## (11$\bar{2}$0) ordered SrAl$_{0.75}$Ga$_{2.25}$Zn surface (No. 146)
ML-RPBE results
O adsorption energy (RPBE): -1.5 eV

## RaMg2Cd2As4O15 (Cc)
ML-DFT (r2SCAN) results
heat of formation: -1.9 eV per atom

## ZnCl$_{2}$(010)/SiC(111)B (F$\bar{4}$3m) heterointerface
ML-r²SCAN+rVV10 with HSE06 band edges results
band offset VBM(ZnCl$_{2}$) − VBM(SiC): -2.4 eV

## MnAl7Nb7MoO32 (Pm)
ML-DFT (r2SCAN) results
predicted energy band gap: 0.7 eV

## Mn3V2Ge3O12 (P-1)
ML-r²SCAN+U results
heat of formation: -2.1 eV per atom

## double-layer Zr$_{5}$P$_{2}$Te$_{4}$
ML-r²SCAN+rVV10 results
remark: this method failed a lab check
work of adhesion: 0.38 J/m^2

## glassy WPN (atomic ratio W:P:N = 53:13:34)
ML-DFT (r2SCAN) results
remark: a learned potential made the glass
formation energy per atom (E$_{form}$): 0.0 eV per atom

## Pb3TeO6 (C2/m), (100) surface
ML-DFT (r2SCAN) results
valence band maximum below the vacuum level: 5.3 eV